# ML estimates

When the (10-11) facet of Hf4V2W3Re3 in R-3m is calculated with ML-DFT-r2SCAN, the surface energy per unit area is 3.3 J/m^2.

We ran ML-r2SCAN+rVV10 on amorphous Zr36Ta33Hf31 oxide (remark: a learned potential made the glass) and found that its density ρ is 7.6 g/cm³.